Estimated by a model fitted to DFT

With ML-DFT-HSE06, we obtain for a nearest-neighbor In_Hf–O_i pair in baddeleyite-type hafnia (remark: shallow levels aren't counted) an ε(1+/0) − Ev of 1.25 eV.
Calculations on a nearest-neighbor Be_i–O_i pair in quartz (silica) [P3_221, #154] with ML-estimated DFT-HSE06 (remark: shallow levels aren't counted) yield an ε(1+/0) − Ev of 3.59 eV.